Rough figures, taken from calculations and perturbed at random

Within approximate HSE06, substitutional titanium on the silicon sublattice beside a Mg_Si substitution in 4H-SiC in P63mc is found to have a fixed-charge binding energy for Mg_Si(0) + Ti_Si(0) → Mg_Si–Ti_Si(0) of 0.02 eV.
Substitutional Li on the Ga sublattice next to a Zn_Ga substitution in hexagonal GaN was studied in approximate HSE06, where its binding energy (positive if they attract) (Fermi level at the conduction band's bottom) equals -1.31 eV.
Within approximate HSE06, a complex of one Ti atom in place of a host Al atom and the Zr-on-Al substitution at nearest-neighbour separation in wurtzite AlN in P63mc is found to have a binding energy with pair and constituents neutral of 0.97 eV.
The C_N-C_N pair in sinoite (Si2N2O) was studied in approximate HSE06, where its fixed-charge binding energy for C_N(+1) + C_N(+1) → C_N–C_N(+2) equals 0.76 eV.